Surrogate-model predictions

Q: What does ML-predicted HSE06 give for W_i [+2] in β-Ga2O3?
A: The energy barrier for diffusion (excluding formation) is 1.34 eV.